{"formula": "ScBeB3S3O4", "sg": "R3m", "case": "interstitial S (S_i)", "xc": "ML-HSE06 hybrid DFT", "remark": "further charges may be stable", "(1+/0) CTL above the VBM [eV]": 0.83}
{"formula": "Sn(100) on top of Cu2O(111)", "xc": "ML-r²SCAN+rVV10 with HSE06 band edges", "n-type Schottky barrier height [eV]": 0.93}
{"formula": "amorphous Ge93Zr7 oxynitride with 40% N", "xc": "ML-r2SCAN meta-GGA", "remark": "a learned potential made the glass", "zero-frequency dielectric constant": 10.0}
{"formula": "β-Ga2O3/β-Ga0.5Al1.5O3 heterostructure, coherently strained to (−201)-oriented β-Al0.5In0.5GaO3", "xc": "an ML model of a dielectric-dependent hybrid with spin–orbit coupling", "remark": "this method failed a lab check", "hole barrier from β-Ga2O3 into β-Al1.5Ga0.5O3 [eV]": 0.34}
{"formula": "Pm4CoNi", "sg": "C2/m", "xc": "ML-r²SCAN, quasi-harmonic to first order", "direction-averaged linear expansion coefficient α_L(300 K) computed with the r2SCAN functional [×10⁻⁶ K⁻¹]": 9.6}
{"formula": "Ba2TiSn2PdO9", "sg": "P3m1", "xc": "ML-r²SCAN and r²SCAN+rVV10", "static dielectric constant": 29.5}
{"formula": "LaIrO3", "sg": "P-1", "xc": "ML-r2SCAN meta-GGA", "formation energy per atom [eV per atom]": -2.20}
{"formula": "CsPHSe3", "sg": "P1", "xc": "ML-r²SCAN+rVV10", "κ_L (avg., isotopically pure, 300 K, r2SCAN-BTE) [W/mK]": 0.42}
{"formula": "Am3Mn2H2PbO12", "sg": "P1", "xc": "ML-r2SCAN meta-GGA", "formation energy per atom [eV per atom]": -2.25}
{"formula": "Fr3Cr2Br9", "sg": "P6_3/mmc", "xc": "ML-HSE06 hybrid DFT", "estimated energy gap [eV]": 3.07}
{"formula": "NiTe2 contact to 1L WSSe (Se side down)", "xc": "ML-r²SCAN+rVV10", "work per unit area to rigidly separate the interface [J m⁻²]": 0.30}
{"formula": "TaON (tantalum oxide nitride)", "sg": "Pbca", "case": "(100) surface plane", "xc": "ML-r²SCAN+rVV10", "ionisation energy [eV]": 6.96}
{"formula": "a-SiO2/a-HfO2 interface with La–Zr oxide interlayer (cation ratio 75:25)", "xc": "ML-r2SCAN meta-GGA", "remark": "a learned potential made the glass; this method failed a lab check; the HfO2 is largely crystalline", "change in threshold voltage [V]": -0.522}
{"formula": "amorphous As62Al26Ca12 oxynitride with 37% N", "xc": "ML-r2SCAN meta-GGA", "remark": "a learned potential made the glass", "zero-frequency dielectric constant": 11.4}
{"formula": "KYMg2S4", "sg": "P-3m1", "xc": "ML-HSE06 hybrid DFT", "high-frequency dielectric constant": 4.22}
{"formula": "C2/m MgV2O6(10-1) on R-3c FeBO3(10-14), fit 2", "xc": "ML-r²SCAN+rVV10", "remark": "this method failed a lab check", "work of separation (WoS) [J m⁻²]": 0.82}